Rough figures, taken from calculations and perturbed at random

compound & space group & case & method & remark & result \\
\hline
InP & F-43m & Se migration by the vacancy mechanism, zinc-blende, on P's site, paired with a vacancy of P, charge 0 & approximate r2SCAN & - & rate-limiting migration barrier (in all three dimensions) 2.05 eV \\
wurtzite ZnO & - & complex of a N_O substitution and S at an O site & approximate HSE06 & N_O–S_O can rearrange into a lower defect & ε(0/-1) measured down from the conduction band edge 1.68 eV \\
silicon & - & -1 state of C_Si with a neighbouring V_Si, unpaired electrons: 1 & approximate r2SCAN & - & migration barrier (in all three dimensions) 3.06 eV \\
monoclinic HfO2 & - & nearest-neighbor pair of an extra, interstitial H atom and a F_i interstitial & approximate HSE06 & F_i–H_i can rearrange into a lower defect; the host may rearrange around F_i(0); F_i can rearrange into a lower defect & binding energy (positive if they attract) (between neutral defects) 4.79 eV \\
wurtzite AlN & - & Hf on Al's site next to Mg on Al's site & approximate HSE06 & - & binding energy with the Fermi level at the valence band's top 0.55 eV \\
cubic Y2O3 & Ia-3 & Ca on Y's site next to interstitial H & approximate HSE06 & - & binding energy for E_F pinned at the conduction band's bottom -0.33 eV \\
BN & - & Ca_int [+2], hexagonal & approximate HSE06 & - & rate-limiting migration barrier (within the (0 0 1) plane) 0.4 eV \\
α-Al2O3 & - & Cl in place of one O atom next to Ga on the Al site & approximate HSE06 & - & binding energy, neutral complex from neutral partners 1.14 eV \\